Surrogate-model predictions.

At the ML-HSE06 level, In2Co3SeF18 in Cm shows an estimated band gap of 2.14 eV.
According to ML-HSE06, Y6CSe2O3 in C2/m has an estimated band gap of 0.00 eV.
At the ML-HSE06 level, Tl2(SH)I in P21/m shows an estimated band gap of 2.33 eV.
According to ML-HSE06, BaRaInBS₅ in Cc, No. 9 has an estimated band gap of 3.21 eV.
According to ML-HSE06, K4NiPtC4 in P-3m1 has an estimated band gap of 1.48 eV.
According to ML-HSE06, LiMnAs₂O₇ in C2, No. 5 has an estimated band gap of 2.83 eV.
According to ML-HSE06, CsHoSnSe₃ (cesium holmium tin selenide) in Cmcm, No. 63 (remark: 4f levels left out) has an estimated band gap of 1.54 eV.
According to ML-HSE06, CuTi5Nb6O26 in P2/m has an estimated band gap of 2.96 eV.